| Compound | Space group | System | Method | Result |
|---|---|---|---|---|
| SnGe<sub>4</sub>Si<sub>5</sub> | I-4, no. 82 | temperature: 300 | ML-r²SCAN | isotopically pure average lattice thermal conductivity at 300 K (r2SCAN, BTE) 54 W/mK |
| Zr<sub>2</sub>AgNa<sub>3</sub>Se<sub>6</sub> | C2/m, no. 12 | - | ML-r²SCAN | isotopically pure average lattice thermal conductivity at 300 K (r2SCAN, BTE) 0.95 W/mK |
| HgY2S4 | I-4 | at 300 K | ML-r²SCAN | lattice thermal conductivity κ<sub>l</sub> in the absence of isotopic disorder 1.11 W/mK |
| TiGa<sub>2</sub>ZnN<sub>4</sub> | I-42m, no. 121 | temperature: 300 | ML-r2SCAN+rVV10 | isotopically pure average lattice thermal conductivity at 300 K (r2SCAN, BTE) 69 W/mK |
| Ga<sub>2</sub>Mg<sub>2</sub>Se<sub>4</sub>S | P-3m1, no. 164 | - | ML-r2SCAN+rVV10 | isotopically pure average lattice thermal conductivity at 300 K (r2SCAN, BTE) 5.0 W/mK |
| Y<sub>2</sub>GeCl<sub>2</sub> | R-3m, no. 166 | temperature: 300 | ML-r2SCAN+D4 | isotopically pure average lattice thermal conductivity at 300 K (r2SCAN, BTE) 6.1 W/mK |
| Sr<sub>3</sub>Ge<sub>2</sub> | P3<sub>1</sub>, no. 144 | - | ML-r²SCAN | isotopically pure average lattice thermal conductivity at 300 K (r2SCAN, BTE) 0.98 W/mK |
| Sn<sub>2</sub>La<sub>2</sub>Rb<sub>4</sub>S<sub>9</sub> | C2/c, no. 15 | 300 K | ML-r2SCAN+rVV10 | lattice thermal conductivity κ<sub>l</sub> in the absence of isotopic disorder 0.52 W/mK |